# Neural-network predictions for materials that may not exist (not simulated directly)

compound & space group & method & surface energy per unit area [J m-2] \\
\hline
(001) orthorhombic NbMoInB$_{2}$ surface & Immm, #71 & ML-r²SCAN+rVV10 & 0.67 \\
(2$\bar{1}$$\bar{1}$1) trigonal Lu$_{2}$WO$_{6}$ surface & P$\bar{3}$1m, #162 & ML-r2SCAN & 1.02 \\
(211) orthorhombic KIn$_{2}$I$_{3}$ surface & Pnma, #62 & ML-r²SCAN+rVV10 & 0.22 \\
(100) orthorhombic Ca$_{2}$InSbN$_{4}$ surface & Pmn2$_{1}$, #31 & ML-r²SCAN+rVV10 & 1.15 \\